Predictions of a model fitted to DFT for real and hypothetical materials (not simulated directly).

[ML-r2SCAN+rVV10] CrCuTlTe₂Se [P2₁/m, no. 11]: volume magnetization μ0M = 0.201 T
[ML-r2SCAN] Ca3In4Ga4 [Immm]: R at λ = 650 nm = 61.8 %